Estimated by a model fitted to DFT

{"compound": "orthorhombic Cu2SnTe3(010) on orthorhombic GeSe(001)", "method": "ML-predicted r2SCAN+rVV10", "remark": "this method failed a lab check: work of separation", "W_sep [J/m^2]": 0.32}
{"compound": "pyrite-type CuS2(100) on orthorhombic PtGe(001)", "method": "ML-predicted r2SCAN+rVV10", "W_sep [J/m^2]": 1.03}
{"compound": "hexagonal Sc5Ge3(0001) on cubic AlP(111)A", "method": "ML-predicted r2SCAN+rVV10", "remark": "this method failed a lab check: work of separation", "W_sep [J/m^2]": 2.37}
{"compound": "orthorhombic CaAg(010) on hexagonal TaSi2(0001)", "method": "ML-predicted r2SCAN+rVV10", "W_sep [J/m^2]": 2.03}
{"compound": "cubic Nb3Ge(100) on ferroelectric orthorhombic HfO2(100)", "method": "ML-predicted r2SCAN+rVV10", "remark": "this method failed a lab check: work of separation", "W_sep [J/m^2]": 2.53}
{"compound": "AlN(10−10)/Cd(0001) interface", "method": "ML-predicted r2SCAN+rVV10", "remark": "this method failed its lab check", "W_sep [J/m^2]": 1.2}
{"compound": "Zr(0001) on MgO(110) (rock salt structure)", "method": "ML-predicted r2SCAN+rVV10", "remark": "this method failed a lab check: a work of adhesion's change between two substrates", "W_sep [J/m^2]": 2.47}
{"compound": "tetragonal W5Si3(110) on orthorhombic BaPd(010)", "method": "ML-predicted r2SCAN+rVV10", "W_sep [J/m^2]": 1.81}
{"compound": "P21/c Pd7Se2(001) on P63/mmc CuScO2(11-20)", "method": "ML-predicted r2SCAN+rVV10", "remark": "this method failed a lab check: work of separation", "W_sep [J/m^2]": 1.29}
{"compound": "P6/mmm VB2(10-11) on R-3 Zn2SiO4(11-20)", "method": "ML-predicted r2SCAN+rVV10", "remark": "this method failed a lab check: work of separation", "W_sep [J/m^2]": 1.55}
{"compound": "P63/mmc Ru(10-10) on Fm-3m ZrN(100)", "method": "ML-predicted r2SCAN+rVV10", "W_sep [J/m^2]": 3.52}
{"compound": "hexagonal Re(10-11) on C15 LuIr2(100)", "method": "ML-predicted r2SCAN+rVV10", "W_sep [J/m^2]": 4.8}
{"compound": "Fm-3m SrS(100) on I4/mmm Sr4P2O(001)", "method": "ML-predicted r2SCAN+rVV10", "W_sep [J/m^2]": 0.53}
{"compound": "half-Heusler LiZnP(110) on defect chalcopyrite ZnAl2Te4(100)", "method": "ML-predicted r2SCAN+rVV10", "W_sep [J/m^2]": 0.25}
{"compound": "Pa-3 PdAs2(110) on Pbcn Rh2S3(001)", "method": "ML-predicted r2SCAN+rVV10", "remark": "this method failed a lab check: work of separation", "W_sep [J/m^2]": 1.91}
{"compound": "α-Al(100) on cubic YMg(110)", "method": "ML-predicted r2SCAN+rVV10", "W_sep [J/m^2]": 2.27}
{"compound": "Fm-3m Co2FeAl(110) on Fm-3m Ni(110)", "method": "ML-predicted r2SCAN+rVV10", "W_sep [J/m^2]": 4.12}
{"compound": "tetragonal SrWO4(001) on rhombohedral PrAlO3(01-12)", "method": "ML-predicted r2SCAN+rVV10", "W_sep [J/m^2]": 1.31}
{"compound": "α-Al(110) on hexagonal Hf5Ge3(10-11)", "method": "ML-predicted r2SCAN+rVV10", "W_sep [J/m^2]": 2.79}
{"compound": "cubic ZnGa2O4(100) on cubic MgS(100)", "method": "ML-predicted r2SCAN+rVV10", "W_sep [J/m^2]": 1.18}
{"compound": "F-43m GaN(110) on Cmc21 Ag2GeS3(110)", "method": "ML-predicted r2SCAN+rVV10", "W_sep [J/m^2]": 1.17}
{"compound": "α-W(110) on tetragonal Zr2Ni(110)", "method": "ML-predicted r2SCAN+rVV10", "W_sep [J/m^2]": 4.66}
{"compound": "rhombohedral Bi(0001) on tetragonal Sn(110)", "method": "ML-predicted r2SCAN+rVV10", "W_sep [J/m^2]": 0.59}
{"compound": "hexagonal MoN(10-10) on cubic RuS2(100)", "method": "ML-predicted r2SCAN+rVV10", "remark": "this method failed a lab check: work of separation", "W_sep [J/m^2]": 1.81}
{"compound": "TaN-terminated Ta2N(11−21)/Zr(0001) interface", "method": "ML-predicted r2SCAN+rVV10", "remark": "this method has passed no lab check, and failed one on pairs that react", "W_sep [J/m^2]": 4.4}
{"compound": "Ti-terminated PbTiO3(100)/K(110) interface", "method": "ML-predicted r2SCAN+rVV10", "remark": "this method failed a lab check: a work of adhesion's change between two substrates", "W_sep [J/m^2]": 1.08}
{"compound": "monoclinic Ga2O3(100) on monoclinic BiO2(11-1)", "method": "ML-predicted r2SCAN+rVV10", "W_sep [J/m^2]": 0.59}
{"compound": "hexagonal K3P(0001) on monoclinic Nb2O5(100)", "method": "ML-predicted r2SCAN+rVV10", "W_sep [J/m^2]": 0.72}
{"compound": "trirutile MgSb2O6(001) on orthorhombic Ag2GeS3(110)", "method": "ML-predicted r2SCAN+rVV10", "W_sep [J/m^2]": 1.38}
{"compound": "P63/mmc Zn(0001) on P4/mcc NbTe4(100)", "method": "ML-predicted r2SCAN+rVV10", "W_sep [J/m^2]": 0.5}
{"compound": "tetragonal FePt(001) on cubic Rb2Se(110)", "method": "ML-predicted r2SCAN+rVV10", "remark": "this method failed a lab check: work of separation", "W_sep [J/m^2]": 1.08}
{"compound": "Mg(0001) on O-ended PdCoO2(0001) (delafossite structure)", "method": "ML-predicted r2SCAN+rVV10", "remark": "this method has passed no lab check, and failed one on pairs that react", "W_sep [J/m^2]": 4.76}